Calculated results with some random noise added

Compound	Space group	System	Method	Binding energy for Sr_{Hf}[-2] + Ti_{Hf}[-1] → (Sr_{Hf}–Ti_{Hf})[-3] (positive if bound) [eV]
orthorhombic hafnia	Pca2₁	Sr–Ti defect pair (SrHf–TiHf)	approximate HSE06	0.02